# Estimates from a network trained on simulations (not first-principles results)

Task: estimate the ML-r2SCAN+rVV10 result for cubic YP(100) grown on hexagonal ZnO(11$\bar{2}$0) (remark: this method failed a lab check).
Answer: interfacial work of separation 1.47 J/m^2

Q: What does ML-r2SCAN+rVV10 give for monoclinic La$_2$Si$_2$O$_7$(011) grown on hexagonal WSe$_2$(0001) (remark: this method failed a lab check)?
A: The interfacial work of separation is 0.35 J/m^2.

Task: estimate the ML-r2SCAN+rVV10 result for Fd-3m ZnAl2O4(111) on Pm-3m ScAl3(111) (remark: this method failed a lab check).
Answer: interfacial work of separation 2.52 J/m^2

Q: What does ML-r2SCAN+rVV10 give for P-6m2 WC(10-10) on P-4m2 AlInP2(001) [zincblende (100)] (remark: this method failed a lab check)?
A: The interfacial work of separation is 1.61 J/m^2.

Q: What does ML-r2SCAN+rVV10 give for bct In(101) grown on orthorhombic PtSi(011), coincidence cell 2 (remark: this method failed a lab check)?
A: The interfacial work of separation is 1.63 J/m^2.

Task: estimate the ML-r2SCAN+rVV10 result for antifluorite K$_2$S(111) grown on orthorhombic ZnCl$_2$(010) (remark: this method failed a lab check).
Answer: interfacial work of separation 0.38 J/m^2

Q: What does ML-r2SCAN+rVV10 give for cubic YZn(111) grown on tetragonal TaRu(110), coincidence cell 3 (remark: this method failed a lab check)?
A: The interfacial work of separation is 3.52 J/m^2.

Q: What does ML-r2SCAN+rVV10 give for tetragonal ZnGeP$_2$(100) grown on orthorhombic GeAsSe(001) (remark: this method failed a lab check)?
A: The interfacial work of separation is 0.33 J/m^2.

Task: estimate the ML-r2SCAN+rVV10 result for P63/mmc V2AlC(0001) on Fm-3m Al(100) (remark: this method failed a lab check).
Answer: interfacial work of separation 4.42 J/m^2

Task: estimate the ML-r2SCAN+rVV10 result for orthorhombic inverse perovskite Sr$_3$SiO(010) grown on orthorhombic KAs(001) (remark: this method failed a lab check).
Answer: interfacial work of separation 0.68 J/m^2

Q: What does ML-r2SCAN+rVV10 give for trigonal Mg$_3$Nb$_6$O$_{11}$(01$\bar{1}$2) grown on cubic NiAl(110) (remark: this method failed a lab check)?
A: The interfacial work of separation is 1.95 J/m^2.

Task: estimate the ML-r2SCAN+rVV10 result for P63/mmc Mg(10-10) on P42/mnm SnO2(100), fit 2 (remark: this method failed a lab check).
Answer: interfacial work of separation 3.01 J/m^2

Q: What does ML-r2SCAN+rVV10 give for hexagonal MoP(10$\bar{1}$0) grown on orthorhombic YSi(001), coincidence cell 4 (remark: this method failed a lab check)?
A: The interfacial work of separation is 2.24 J/m^2.

Task: estimate the ML-r2SCAN+rVV10 result for cubic K$_2$Se(110) grown on hexagonal Ru(0001) (remark: this method failed a lab check).
Answer: interfacial work of separation 1.23 J/m^2

Task: estimate the ML-r2SCAN+rVV10 result for cubic PbS(110) grown on chalcopyrite AgGaTe$_2$(110) (remark: this method failed a lab check).
Answer: interfacial work of separation 0.74 J/m^2

Q: What does ML-r2SCAN+rVV10 give for hexagonal Ru(0001) grown on hexagonal CdS(10$\bar{1}$0) (remark: this method failed a lab check)?
A: The interfacial work of separation is 1.83 J/m^2.

Task: estimate the ML-r2SCAN+rVV10 result for tetragonal BaZrN$_2$(001) grown on monoclinic Al$_2$O$_3$(100) (remark: this method failed a lab check).
Answer: interfacial work of separation 0.84 J/m^2

Q: What does ML-r2SCAN+rVV10 give for hexagonal Nb$_2$AlC(0001) grown on hexagonal AlN(10$\bar{1}$0), coincidence cell 4 (remark: this method failed a lab check)?
A: The interfacial work of separation is 3.06 J/m^2.

Task: estimate the ML-r2SCAN+rVV10 result for hexagonal Be(0001) grown on anosovite-type Ta$_3$N$_5$(110) (remark: this method failed a lab check).
Answer: interfacial work of separation 1.64 J/m^2

Q: What does ML-r2SCAN+rVV10 give for t-ZrO$_2$(100) grown on orthorhombic NbB(010) (remark: this method failed a lab check)?
A: The interfacial work of separation is 2.78 J/m^2.

Q: What does ML-r2SCAN+rVV10 give for trigonal GeO$_2$(01$\bar{1}$1) grown on B3 BeTe(110), coincidence cell 2 (remark: this method failed a lab check)?
A: The interfacial work of separation is 1.22 J/m^2.

Task: estimate the ML-r2SCAN+rVV10 result for P212121 ZnO2H2(001) on P4/mmm TaCr(101) (remark: this method failed a lab check).
Answer: interfacial work of separation 2.77 J/m^2

Task: estimate the ML-r2SCAN+rVV10 result for Im-3m Nb(110) on R-3c IrF3(10-14) (remark: this method failed a lab check).
Answer: interfacial work of separation 4.25 J/m^2

Q: What does ML-r2SCAN+rVV10 give for tetragonal WB(001) grown on orthorhombic LaYO$_3$(100) (remark: this method failed a lab check)?
A: The interfacial work of separation is 1.73 J/m^2.

Task: estimate the ML-r2SCAN+rVV10 result for orthorhombic Sr$_3$GeO(100) grown on trigonal Ho$_2$O$_2$Se(01$\bar{1}$1) (remark: this method failed a lab check).
Answer: interfacial work of separation 0.57 J/m^2

Task: estimate the ML-r2SCAN+rVV10 result for face-centered cubic Al(100) grown on cubic PbSe(110), coincidence cell 3 (remark: this method failed a lab check).
Answer: interfacial work of separation 0.75 J/m^2

Task: estimate the ML-r2SCAN+rVV10 result for rhombohedral ZnSnF$_6$(01$\bar{1}$2) grown on CrSi2-type TaGe$_2$(0001) (remark: this method failed a lab check).
Answer: interfacial work of separation 0.97 J/m^2

Task: estimate the ML-r2SCAN+rVV10 result for body-centered cubic Li(110) grown on tetragonal InBi(102) (remark: this method failed a lab check).
Answer: interfacial work of separation 1.41 J/m^2

Task: estimate the ML-r2SCAN+rVV10 result for face-centered cubic Ac(100) grown on cubic Si(111) (remark: this method failed a lab check).
Answer: interfacial work of separation 2.53 J/m^2

Task: estimate the ML-r2SCAN+rVV10 result for Fm-3m KI(100) on P-3m1 SrMg2As2(0001) (remark: this method failed a lab check).
Answer: interfacial work of separation 0.38 J/m^2

Task: estimate the ML-r2SCAN+rVV10 result for Pnnm NiSb2(101) on P21/m TiS3(10-1) (remark: this method failed a lab check).
Answer: interfacial work of separation 0.46 J/m^2

Task: estimate the ML-r2SCAN+rVV10 result for L-Mg$_2$NF(001) grown on cubic BaS(100) (remark: this method failed a lab check).
Answer: interfacial work of separation 0.54 J/m^2